All results below come from a machine-learned surrogate that estimates what the named method would give; none is a calculation or measurement. Some random noise has been added.

With ML-estimated hybrid DFT (HSE06), the complex binding energy for neutral defects (isolated defects minus complex) for a complex of interstitial vanadium and interstitial iron in zincblende Si$_{0.5}$Ge$_{0.5}$ (compositionally ordered alloy) is 1.1 eV.
For CuAu (101) bonded to Cu2O (111) with 1.1e15 Cl atoms per square centimetre in between (remark: this method failed a lab check: a work of adhesion's change between two substrates), ML-estimated r2SCAN+rVV10 gives the relaxed separation work as 1.6 J/m².
What does ML-estimated hybrid DFT (HSE06) give for the cluster binding energy (isolated neutral vacancy and dopants minus the neutral cluster) of a dopant-vacancy complex of composition Mg3SbV in elemental silicon (Si)? 6.50 eV.
In this work, the incremental interstitial binding energy for interstitial F trapped by a monovacancy with four Se substituted in its first shell in diamond-cubic Ge (Fd-3m) (remark: all defects neutral) at the ML-estimated hybrid DFT (HSE06) level is about 1.38 eV.
The binding energy (positive if they attract) (between neutral defects) that ML-estimated hybrid DFT (HSE06) assigns to F on Ge's site next to Fe on Si's site in zinc-blende SiGe (F-43m, an ordered alloy) is 2.2 eV.
Based on ML-estimated hybrid DFT (HSE06), the E$_b$ for neutral defects (positive if bound) for the P-Zr pair (P$_{\mathrm{Ge}}$–Zr$_{\mathrm{i}}$) in zincblende Si$_{0.5}$Ge$_{0.5}$ (ordered alloy phase) is estimated at 0.6 eV.
The ML-estimated DFT (r2SCAN) data give the dopant segregation energy (best interface site relative to the semiconductor interior, negative if the interface is preferred) for a single N atom replacing Si at the a-Y2Zr2O7/Si3Ge (001) interface (remark: an idealized interface; a learned potential made the glass) as -1.9 eV.
Within ML-estimated hybrid DFT (HSE06), the capture energy (drop in energy on adding one neutral interstitial to the neutral cluster) for a dopant-vacancy complex of composition Be3V in diamond-cubic Ge with a single S interstitial attached comes to 5.59 eV.
